Learned estimates of DFT results for possibly hypothetical materials (not calculations)

With ML-r²SCAN+rVV10, we obtain for tetragonal ZrS (zirconium monosulfide) (P4/nmm) a real part of the dielectric function at 633 nm of -6.7. With ML-r2SCAN, we obtain for tetragonal Pd₉Au₂Sn (P4/mmm) a real part of the dielectric function at 633 nm of -10.2. Calculations on TiRh3Ga2 (Cmmm) with ML-r2SCAN yield a real part of the dielectric function at 633 nm of 12.1. Calculations on Y5Sn2Si2 (Cmce) with ML-r2SCAN yield a real part of the dielectric function at 633 nm of 2.6. Calculations on orthorhombic Ti₂NbMo₃ (Cmmm) with ML-r2SCAN yield a real part of the dielectric function at 633 nm of -3.0. Calculations on Ca3AgTe2S4 (P4/nmm) with ML-r2SCAN yield a real part of the dielectric function at 633 nm of 0.2. With ML-r2SCAN, we obtain for tetragonal SrPdAlGe₂ (I4̄m2) a real part of the dielectric function at 633 nm of 5.2. Calculations on ErRh2Si3 (P6/mmm) with ML-r2SCAN yield a real part of the dielectric function at 633 nm of 3.0. With ML-r2SCAN, we obtain for Ti2Rh5Al (Pbam) a real part of the dielectric function at 633 nm of 17.0. With ML-r2SCAN, we obtain for tetragonal MgO₄Pd₅ (P4/mmm) a real part of the dielectric function at 633 nm of 3.6. With ML-r2SCAN, we obtain for tetragonal SnTaRh₆ (P4/mmm) a real part of the dielectric function at 633 nm of 5.6. Calculations on BaZn6Al2 (P4/mmm) with ML-r2SCAN yield a real part of the dielectric function at 633 nm of -11.8.